Machine-learning estimates for materials that may not exist (not calculations)

When the SiO₂(110) (rutile structure)/CuZn(110) interface is calculated with ML-r2SCAN+rVV10 (remark: this method failed a lab check), the work of interfacial separation per unit area is 0.77 J/m^2. When the GaPO₄(011̄2) (berlinite type)/Ga(010) interface is calculated with ML-r2SCAN+rVV10 (remark: this method failed a lab check), the work of interfacial separation per unit area is 0.81 J/m^2. We ran ML-r2SCAN+rVV10 on the La₂O₃(0001) (A-type sesquioxide type)/CuAu(101) interface (remark: this method failed a lab check) and found that its work of interfacial separation per unit area is 0.91 J/m^2. We ran ML-r2SCAN+rVV10 on the SrF₂(111) (fluorite type)/Cu(111) interface (remark: this method failed a lab check) and found that its work of interfacial separation per unit area is 0.45 J/m^2. When Pd(111) on TaN(001) (rock salt structure) is calculated with ML-r2SCAN+rVV10 (remark: this method failed a lab check), the work of interfacial separation per unit area is 3.77 J/m^2. When the YF₃(010) (β-YF3 type)/Fe(110) interface is calculated with ML-r2SCAN+rVV10 (remark: this method failed a lab check), the work of interfacial separation per unit area is 0.56 J/m^2. We ran ML-r2SCAN+rVV10 on the NiSi₂(110) (fluorite type)/NiAl(110) interface (remark: this method failed a lab check) and found that its work of interfacial separation per unit area is 2.73 J/m^2. We ran ML-r2SCAN+rVV10 on the V-terminated V₂AlC(0001) (211 MAX type)/Mg(0001) interface (remark: this method failed a lab check) and found that its work of interfacial separation per unit area is 2.76 J/m^2. When Ir(111) on LiTaO3(10−10) (lithium niobate structure) is calculated with ML-r2SCAN+rVV10 (remark: this method failed a lab check), the work of interfacial separation per unit area is 1.28 J/m^2. When the NbB(010) (CrB type)/Ta(110) interface is calculated with ML-r2SCAN+rVV10 (remark: this method failed a lab check), the work of interfacial separation per unit area is 4.81 J/m^2. We ran ML-r2SCAN+rVV10 on the MoSi-terminated Mo₃Si(001) (A15 type)/Re(0001) interface (remark: this method failed a lab check) and found that its work of interfacial separation per unit area is 4.65 J/m^2. We ran ML-r2SCAN+rVV10 on Bi(0001) on Nb2C(01−12) (anti-CdI2 structure) (remark: this method failed a lab check) and found that its work of interfacial separation per unit area is 2.05 J/m^2.